Task: estimate the ML-r2SCAN+rVV10 result for paired Au-on-In and In-on-Au antisites in chalcopyrite InAuSe2 (charge: 0).
Answer: energy to exchange two nearby atoms 0.75 eV

Q: What does ML-DFT (r2SCAN) give for paired Y-on-La and La-on-Y antisites in GaYLaGe (Amm2) (charge: 0)?
A: The energy to exchange two nearby atoms is 0.16 eV.